formula; space group; theory; m_h [m₀]
P3BrCl14; I4/m; ML-r2SCAN+rVV10; 7